Estimated by a model fitted to DFT

{"compound": "HfZrO4", "space_group": "Pc", "system": "Sr on Zr's site next to interstitial Be, an ordered alloy", "method": "ML-estimated HSE06", "remark": "shallow levels aren't counted", "+2/0 level, VBM-referenced [eV]": 0.9}
{"compound": "bixbyite In2O3", "space_group": "Ia-3", "system": "substitutional Al on the In sublattice next to a Co atom at an interstitial site", "method": "ML-estimated HSE06", "remark": "shallow levels aren't counted", "+2/+1 level relative to the VBM [eV]": 2.06}
{"compound": "fluorite CaF2", "system": "C-on-F substitution with a single Li atom replacing Ca as its nearest neighbour", "method": "ML-predicted HSE06", "remark": "shallow levels aren't counted", "-2/-3 ionization level above the VBM [eV]": 7.34}
{"compound": "monoclinic HfO2", "system": "Ti_Hf-H_i pair", "method": "ML-HSE06", "remark": "shallow levels aren't counted", "+1/0 ionization level above the VBM [eV]": 3.36}